Ba dissolved in Ta at 750 K
functional: ML-DFT (r2SCAN)
GB segregation free energy: -1.67 eV

Ge dissolved in W at 900 K
functional: ML-DFT (r2SCAN)
GB segregation free energy: -1.47 eV

Cd dissolved in Mo at 600 K
functional: ML-DFT (r2SCAN)
GB segregation free energy: -1.01 eV

Bi dissolved in W at 500 K
functional: ML-DFT (r2SCAN)
GB segregation free energy: -2.33 eV

Ga dissolved in W at 550 K
functional: ML-DFT (r2SCAN)
GB segregation free energy: -1.01 eV

Mn dissolved in Al at 800 K
functional: ML-DFT (r2SCAN)
GB segregation free energy: -0.09 eV

Zn in Ru at 700 K
functional: ML-DFT (r2SCAN)
GB segregation free energy: -0.47 eV

Cd dissolved in Ti at 850 K
functional: ML-DFT (r2SCAN)
GB segregation free energy: -0.25 eV